Estimated by a model fitted to DFT

According to surrogate HSE06, a complex of Ge in place of one Si atom and interstitial C in α-quartz SiO2 has a binding energy (positive if they attract) (between neutral defects) of 0.55 eV.
At the surrogate HSE06 level, beryllium on the titanium site next to interstitial sodium in anatase TiO2 in I41/amd shows a neutral complex dissociation energy of 3.1 eV.
At the surrogate HSE06 level, S on the O sublattice immediately neighbouring a single Be atom replacing Ga in crystalline InGaZnO4, with Ga and Zn ordered in rows shows a binding energy (positive if they attract) (between neutral defects) of 1.24 eV.
At the ML-predicted HSE06 level, a complex of the O_C substitutional defect and a single Cr interstitial at nearest-neighbour separation in C in Fd-3m shows an equilibrium binding energy at the valence band's top of 0.37 eV.